Within ML-r2SCAN+rVV10, Sn(100) on top of orthorhombic perovskite-structured LaScO3(001) is found to have a spacing of 2.21 Å.
PtPdIn2La4 (P3m1) was studied in ML-DFT (r2SCAN), where its reflectance (450 nm) equals 44.3 %.